Machine-learning estimates, not calculations

| crystal | symmetry | system | method | binding energy associated with Mg_Al(-1) + Cr_i(+2) → Mg_Al–Cr_i(+1) [eV] |
|---|---|---|---|---|
| wurtzite AlN | P63mc | Mg on Al's site next to interstitial Cr | estimated HSE06 | 1.56 |